Machine-learned estimates follow: all values approximate what the named method would give, and none is a calculation or measurement. Some random noise has been added.

Applied to substitutional B on the Ge site and one W atom in place of a host Ge atom on neighbouring sites in SiGe, estimated HSE06 gives the binding energy (cost of moving the two defects far apart, all species neutral) as about 0.2 eV.
[estimated HSE06] The pairing energy (isolated neutral defects minus neutral pair, positive if bound) for substitutional Ru on the Si site paired with S occupying one Ge site at nearest-neighbour distance in SiGe is 2.4 eV.
The estimated HSE06 functional places the defect-defect binding energy for a complex of a single Se atom replacing Si and substitutional W on the Si site at nearest-neighbour separation in SiGe, ordered as zinc blende (the real alloy is random) (remark: all defects neutral) at about 1.7 eV.
Q: What is the estimated HSE06 pairing energy (isolated neutral defects minus neutral pair, positive if bound) for interstitial Cr as a nearest neighbour of substitutional Fe on the Ge site in SiGe, ordered as zinc blende (the real alloy is random)? A: 2.1 eV.
